Estimates, from a fitted model

For each compound: ML-estimated static dielectric constant; ML-estimated Debye temperature [kelvin]; ML-estimated rigidity modulus [GPa]
Tl$_{4}$La$_{2}$Pb$_{3}$O$_{12}$: 33.0 250 36.7
Tl$_{3}$SbSe$_{3}$: 34.2 110 6.4
InFeO4: 18.4 470 64
Sn$_{3}$CuZr$_{6}$Ba$_{5}$O$_{21}$: 30.0 410 58
YbTiNbO6: 27.2 490 76
Sc3Si2Br3O7: 8.4 390 38.8
Nb$_{3}$NdSr$_{3}$S$_{12}$: 23.8 280 26.0
InNbZrO$_{6}$: 27.1 510 79
Y$_{2}$CaC$_{2}$S$_{8}$: 11.6 300 20.8
Sc$_{2}$Si$_{3}$Ni$_{3}$O$_{12}$ (Ia$\bar{3}$d): 9.5 700 92
Au$_{2}$Ti$_{3}$K$_{2}$O$_{10}$: 19.5 350 42.8
K6MnO4: 9.1 290 15.1
ScLiH$_{4}$: 14.4 680 42.1
Mg$_{2}$Li$_{2}$GeSe$_{2}$O$_{9}$: 8.3 460 40.4
SrHf0.69Ti0.31O3: 49.1 480 101
Ni$_{3}$Se$_{2}$Br$_{2}$O$_{6}$: 6.7 300 26.9
Zn$_{5}$P$_{4}$O$_{15}$: 7.8 400 30.9
Ca$_{3}$O$_{4}$Zn: 12.9 570 72
Ba5Sm2Ta2CoO14: 26.5 380 70
FeSSeO6: 9.3 340 24.3
Ti2Se4Cl2O11: 19.8 300 22.1
K2Eu3Te4: 9.4 160 15.0
CaGeHNaO$_{4}$: 8.6 420 29.9
SrBiO$_{5}$As: 15.1 300 32.0
NbBe$_{2}$Na$_{5}$O$_{7}$: 10.2 500 39.6
BeFeSiO$_{5}$H: 9.5 660 67
V$_{4}$SiS$_{8}$: 12.6 400 45.0
Nb$_{2}$GdNaO$_{7}$: 36.0 440 60
Ca4NdB3Se10: 11.9 230 18.6
NaSSnN: 12.5 350 39.9
EuBr$_{3}$ (europium(III) bromide): 8.0 150 11.0
AlSeBiO$_{6}$: 25.3 450 66